These calculated values have been blurred a little, so none is exact

polar orthorhombic HfO2, Mg_Hf substitutional defect in the first coordination shell of the Sr-on-Hf substitution by approximate HSE06 (remark: the host may rearrange around Mg_Hf–Sr_Hf(0); the host may rearrange around Mg_Hf(0)) → binding energy (positive if they attract) (Mg_Hf(0) + Sr_Hf(0) → Mg_Hf–Sr_Hf(0)) 2.16 eV
wurtzite GaN, one As atom in place of a host N atom paired with Mg at a site normally held by Ga at nearest-neighbour distance by approximate HSE06 (remark: As_N–Mg_Ga can rearrange into a lower defect) → binding energy (attraction positive) for As_N(0) + Mg_Ga(-1) → As_N–Mg_Ga(-1) -0.4 eV